Estimates from a network trained on simulations (not calculations)

We ran ML-DFT (r2SCAN) on Rb5UTi2O9 (C2/m) and found that its ε_inf is 3.32. We ran ML-r2SCAN, quasi-harmonic to first order on CaCoSi (P4/nmm) and found that its αV/3 at room temperature (r2SCAN) is 12.4 ×10⁻⁶ K⁻¹. We ran ML-DFT (r2SCAN) on a solid solution of hydrogen in copper at a temperature of 750 K and found that its free energy of grain boundary segregation is -0.20 eV. We ran ML-r2SCAN+rVV10 on a Ni (001) coating on C49-type TiSi₂ (111) (remark: this method failed a lab check) and found that its separation work is 4.26 J/m^2. When a tellurium-for-antimony substitution in CaAgSb (Pnma) is calculated with ML-r2SCAN with HSE06 band edges (remark: further charges may be stable), the (0/+1) charge transition level above the VBM is 0.37 eV. When non-crystalline In₀.₆₁Zn₀.₂₂W₀.₁₇O₁.₆₄₅ is calculated with ML-r2SCAN+rVV10 (remark: a learned potential made the glass), the elastic modulus is 92 GPa. We ran ML-r2SCAN+rVV10 on Ca5GeSe6 (C2/m) (remark: without LO-TO splitting) and found that its top zone-centre optical mode is 234 1/cm. We ran ML-r2SCAN with HSE06 band edges on the TiAl/SiGe (001) interface (remark: this method failed a lab check) and found that its barrier height ΦBn is 0.48 eV. When the (010) surface of Sr6Ir(CN2)2N3 (P21212) is calculated with ML-DFT (r2SCAN), the IP is 2.42 eV. When a zinc orthosilicate-II(001) slab (from the bulk band edges) is calculated with ML-DFT (r2SCAN), the IP is 7.71 eV. When a Sr₄CoIr₃O₁₂(001) slab (P1̄) is calculated with ML-DFT (r2SCAN), the H adsorption energy (r2SCAN) is -1.08 eV. When TmSe₃Fe₇ (R3̄c) is calculated with ML-DFT (r2SCAN), the room-temperature resistivity is 102 micro-ohm cm. We ran ML-DFT (r2SCAN) on Sr₃Pd₁₅Bi₂ (R3m) and found that its bulk modulus K is 113 GPa. We ran ML-HSE06 + SOC on the GaAsP (6.25% P)/In₀.₃₇₅Ga₀.₆₂₅As₀.₄₃₇₅P₀.₅₆₂₅ interface, strained to Al₀.₆₂₅Ga₀.₃₇₅As (001) (remark: this method failed a lab check) and found that its conduction band offset of In₀.₃₇₅Ga₀.₆₂₅As₀.₄₃₇₅P₀.₅₆₂₅ with respect to GaAs₀.₉₃₇₅P₀.₀₆₂₅ is -0.05 eV. We ran ML-HSE06 + SOC on the SiGe (15.625% Ge)/SiGe (78.125% Ge) interface, strained to Ge (110) (remark: this method failed a lab check) and found that its conduction band offset of Si₀.₂₁₈₇₅Ge₀.₇₈₁₂₅ with respect to Si₀.₈₄₃₇₅Ge₀.₁₅₆₂₅ is 0.37 eV. When EuAl₂Te₄ (Cccm) is calculated with ML-r2SCAN and HSE06, the εs is 10.1.